ML estimates for materials that may not exist.

We ran ML-r2SCAN meta-GGA on SrNb7O9 in P4/mmm and found that its modulus of rigidity (G) is 128 GPa.